Properties predicted by machine learning.

[ML-r2SCAN] Cu3NbSe2Te2 (space group Cmm2): largest longitudinal e = 0.16 C/m²
[ML-r²SCAN+U and HSE06] Sc7AlV7SiO28 (space group #1): largest longitudinal e = 1.02 C/m²
[ML-r2SCAN] BeGa2GeN4 (space group I-42m): largest longitudinal e = 0.24 C/m²
[ML-PBEsol+U] NiZnSeO6 (space group P42nm): largest longitudinal e = 0.34 C/m²
[ML-r2SCAN] FrLi3Al3Si3O12F (space group #218): largest longitudinal e = 0.16 C/m²
[ML-r2SCAN] Sr3Er4O9 (space group #155): largest longitudinal e = 0.12 C/m²
[ML-r²SCAN+rVV10 and r²SCAN] Rb3NbSe4 (space group #217): largest longitudinal e = 0.26 C/m²
[ML-r²SCAN+rVV10 and r²SCAN] Hf2Se3S (space group #31): largest longitudinal e = 0.13 C/m²
[ML-r2SCAN] Cu2CdSiTe2Se2 (space group #42): largest longitudinal e = 0.15 C/m²
[ML-r2SCAN] La3Si2O7Cl3 (space group #4): largest longitudinal e = 0.63 C/m²
[ML-r2SCAN] La2AgInS5 (space group #36): largest longitudinal e = 0.68 C/m²
[ML-r²SCAN+rVV10 and r²SCAN] Ge2TeS (space group #26): largest longitudinal e = 3.40 C/m²
[ML-r2SCAN] Sm4O4S3 (space group Amm2): largest longitudinal e = 0.40 C/m²
[ML-r2SCAN] SiTe2Se2 (space group #144): largest longitudinal e = 0.24 C/m²
[ML-r²SCAN+rVV10 and r²SCAN] As2O2(CuO4) (space group #18): largest longitudinal e = 0.05 C/m²
[ML-PBEsol+U] Eu2MgSi2O7 (space group P-421m): largest longitudinal e = 0.08 C/m²
[ML-r2SCAN] SrGeAsP (space group #24): largest longitudinal e = 0.84 C/m²
[ML-r2SCAN] CsCa2Ti5PO15 (space group #156): largest longitudinal e = 0.86 C/m²
[ML-r²SCAN+U] CoInSbO6 (space group #149): largest longitudinal e = 0.22 C/m²
[ML-r²SCAN+rVV10 and r²SCAN] Sb2O2(SeO4) (space group P21212): largest longitudinal e = 0.17 C/m²
[ML-r2SCAN] PmScSiO5 (space group #19): largest longitudinal e = 0.17 C/m²
[ML-r2SCAN] Ag2CdGeSe2S2 (space group #5): largest longitudinal e = 0.32 C/m²
[ML-r²SCAN+rVV10 and r²SCAN] CuInTeS (space group Cc): largest longitudinal e = 0.22 C/m²
[ML-r2SCAN] CaAlGeH (space group #156): largest longitudinal e = 1.08 C/m²